Formula	Method	Remark	Separation work [J/m^2]
LiPd (10-10) (P-6m2) on LaMg2 (110) (Fd-3m)	ML-r2SCAN+rVV10	this method failed a lab check	3.03
PbBrF (001) (P4/nmm) on Sr4As2O (001) (I4/mmm)	ML-r2SCAN+rVV10	this method failed a lab check	0.49